Estimates, from a fitted model

# ML-estimated electrical resistivity [μΩ cm]; ML-estimated volume per atom [Å³ per atom]; ML-estimated highest phonon frequency [cm⁻¹]; ML-estimated Debye temperature [kelvins]; ML-estimated melting point [K]
Mn3CPt is 113 12.4 608 380 1601
LaBPt is 89 18.3 650 240 1830
CeCoGa3 is 80 17.9 272 280 1283
VNiCoSi is 168 11.5 323 390 1638
LiBa2S2 (I4/mmm, tetragonal) is 72 27 315 250 1568
BaV2As2 is 243 21 282 290 1871
PdMoO2 is 17.0 11.9 712 390 1643
Li3Rh4Pb3 is 24.7 16.5 373 230 1107